Read every value below as a machine-learned estimate of what the stated method would give, not as a calculation or measurement. Some random noise has been added.

Density functional theory with ML-predicted r2SCAN puts the interfacial work of separation for Au(111) on monoclinic tungsten trioxide-type WO3(001) with Mn at 0.27 monolayer coverage trapped beneath the film (remark: not checked against measurements) at 0.5 J/m².
Note that the ML-predicted r2SCAN+rVV10 separation energy per unit area (after relaxation, impurity kept on the side that minimizes the energy) for Au(111) on Mo-ended CuAl2-type Mo2B(001) with O at a coverage of 1/2 ML between them (remark: this method has passed no lab check, and failed one on pairs that react) is about 1.3 J/m².
In the case of the interface between Co(0001) and baddeleyite-type HfO2(111) containing Ti at a dose of 4.1e14 cm^-2 (remark: this method failed a lab check: a work of adhesion's change between two substrates), the relaxed separation work from ML-predicted r2SCAN+rVV10 is 1.0 J/m2.
The value we adopt for the ML-predicted HSE06 neutral-pair binding energy (positive when the pair is more stable than its separate neutral parts) of the 1NN complex of Ti occupying one Ge site with Co at an interstitial site in Ge (Fd-3m) is 0.75 eV.
Our ML-predicted HSE06 estimate of the defect-defect binding energy for the nearest-neighbour pair of Ru at a site normally held by Ti and one Se atom in place of a host O atom in anatase TiO2 (remark: all defects neutral) is 1.3 eV.
The ML-predicted r2SCAN+rVV10 number for the relaxed work of separation (impurity left on the energetically preferred surface) of an overlayer of Pb(001) on X2 oxyorthosilicate-type Y2SiO5(001) with 9.0 atoms/nm² of O at the buried interface (remark: this method failed a lab check: a work of adhesion's change between two substrates) is about 0.76 J/m2.
The ML-predicted r2SCAN value of the separation energy per unit area (after relaxation, impurity kept on the side that minimizes the energy) for the Rh(111)/O-ended PtCoO2(0001) (delafossite structure) interface with an amount of Mn equivalent to 0.57 ML (remark: not checked against measurements) is 3.4 J/m².
The neutral-state binding energy that ML-predicted HSE06 assigns to Cu at a site normally held by Zr as a nearest neighbour of the Au interstitial in zircon, ZrSiO4 is 4.2 eV.
ML-predicted r2SCAN puts the segregation energy (final minus initial energy as the dopant leaves the semiconductor interior for the best interface site) for interstitial Pd at the interface of VRh on Si(001) (remark: an idealized interface) at about -1.66 eV.
For rock salt-type NbN(001) coated with Au(111), with N at 0.56 monolayer coverage at the boundary (remark: this method has passed no lab check, and failed one on pairs that react), ML-predicted r2SCAN+rVV10 gives the film-substrate work of separation (including relaxation, with the impurity remaining on the surface where it is more stable) as about 1.00 J/m2.
The entry for the W(110)/N-ended ε-TaN-type TaN(11-21) interface with Cl impurities at 1.1e15 cm⁻² (remark: not checked against measurements) records the ML-predicted r2SCAN relaxed work of separation (cost per unit area of detaching the film, with the impurity on the more favourable face) as 0.7 J/m2.
Evaluating the binding energy for Fe on the Ge sublattice in the first coordination shell of Pt occupying one Ge site in SiGe, ordered as zinc blende (the real alloy is random) (remark: all defects neutral) with ML-predicted HSE06 gives about 0.72 eV.
